ML estimates for materials that may not exist.

## Na2Co2(SO4)3 (Pbcn), Ti on O's site
ML-r²SCAN with HSE06 band edges results
remark: further charges may be stable
transition level above valence band (0/-1): 3.6 eV

## BaCa<sub>3</sub>Mg<sub>4</sub>Si<sub>4</sub>O<sub>16</sub> (P-1)
ML-r²SCAN+rVV10 results
remark: without LO-TO splitting
highest zone-center phonon frequency: 1016 cm⁻¹

## lanthanum gallium iridium oxide (La<sub>2</sub>GaIrO<sub>6</sub>) (P2<sub>1</sub>/c)
ML-DFT (r2SCAN) results
bulk modulus: 190 GPa

## TlFe(SO<sub>4</sub>)F·2H<sub>2</sub>O (0 0 1) surface (P2<sub>1</sub>/m), from the bulk band edges
ML-hybrid DFT (HSE06) results
ionization potential: 5.6 eV